Predictions of a model fitted to DFT for known or invented materials:

According to ML-r²SCAN, CaLiP (P4/nmm) has an electron effective mass of 0.46 m₀.
At the ML model of a dielectric-dependent hybrid + spin-orbit coupling level, the β-(InxGa1−x)2O3 (x = 0.25)/β-Ga2O3 heterojunction on β-Al0.25Ga1.75O3(−201) (remark: this method failed a lab check) shows a barrier height for electrons going from β-In0.5Ga1.5O3 to β-Ga2O3 of 0.21 eV.
According to ML-HSE, a Li_Zn center in Hg2Te3Zn (Cmc2_1) (remark: further charges may be stable) has an acceptor ionization energy (0/-) of 0.02 eV.
At the ML-r²SCAN level, Ge40In8Mo2Nb15Ti15 (P6_3mc) shows a bulk modulus B of 135 GPa.
According to ML-r2SCAN+rVV10 with HSE06 band edges, Pm-3m YbHg(110) on I-42d AgAlTe2(110) (remark: this method failed a lab check) has a Schottky barrier Φ_n of 0.84 eV.
According to ML-r2SCAN+rVV10 with HSE06 band edges, Pm-3m TmTl(111) on I4/mmm Ba2ZrS4(001) (remark: this method failed a lab check; 4f levels left out) has a Schottky barrier Φ_n of -0.93 eV.
According to ML-r2SCAN+rVV10 with HSE06 band edges, rutile IrO2(110)/cubic InP(100), lattice match 2 (remark: this method failed a lab check) has a Schottky barrier Φ_n of 0.66 eV.
According to ML-HSE, non-crystalline Si0.37La0.33Y0.24Ti0.06OxNy (N/(N+O) = 0.31) (remark: a learned potential made the glass) has a predicted E_g including tail states of 3.78 eV.